{"compound": "ScAs contact on AlGaN2(000-1)", "method": "ML-r2SCAN with HSE06 band edges", "remark": "this method failed a lab check", "barrier height Φ_Bn [eV]": 1.80}
{"compound": "LiCo2Rh", "space_group": "P4mm", "method": "ML-DFT-r2SCAN", "enthalpy of formation [eV/atom]": 0.00}
{"compound": "Sb(0001) on MoN(10−10) (δ-MoN structure)", "method": "ML-r2SCAN+rVV10", "remark": "this method failed a lab check", "ideal work of separation (W_sep) [J m-2]": 0.65}
{"compound": "Be35AuO36", "space_group": "P3m1", "method": "ML-DFT-HSE06", "electronic dielectric constant": 3.25}
{"compound": "Be3SiPS2Cl3", "space_group": "I-43d", "method": "ML-DFT-HSE06", "estimated band-gap energy [eV]": 4.25}
{"compound": "RbScAs2O7", "space_group": "P21/c", "method": "ML-r2SCAN+D4", "remark": "without LO-TO splitting", "highest phonon wavenumber at q = 0 (without LO–TO splitting) [1/cm]": 982}
{"compound": "Si0.21875Ge0.78125/Si0.25Ge0.75 heterostructure, pseudomorphic on Si0.25Ge0.75(001)", "method": "ML-HSE06+SOC", "remark": "this method failed a lab check", "E_v(Si0.21875Ge0.78125) - E_v(Si0.25Ge0.75) [eV]": 0.03}
{"compound": "Pd5CuAu4", "space_group": "P4/mmm", "system": "(112) facet", "method": "ML-DFT-r2SCAN", "surface energy per unit area [J m-2]": 1.35}
{"compound": "In0.1875Ga0.8125Sb/In0.4375Al0.5625As0.9375Sb0.0625 heterostructure, pseudomorphic on InAs(001)", "method": "ML-HSE06+SOC", "remark": "this method failed a lab check", "E_c(In0.4375Al0.5625As0.9375Sb0.0625) - E_c(In0.1875Ga0.8125Sb) [eV]": -0.19}
{"compound": "Y2In contact on GaN(000-1)", "method": "ML-r2SCAN with HSE06 band edges", "remark": "this method failed a lab check", "barrier height Φ_Bn [eV]": 0.55}
{"compound": "crystalline AuSn deposited on amorphous ZrO2", "method": "ML-DFT-r2SCAN", "remark": "a learned potential made the glass", "unrelaxed work of adhesion [J m-2]": 0.49}
{"compound": "LaV3O9", "space_group": "C2221", "method": "ML-DFT-r2SCAN", "remark": "without LO-TO splitting", "highest phonon wavenumber at q = 0 (without LO–TO splitting) [1/cm]": 1010}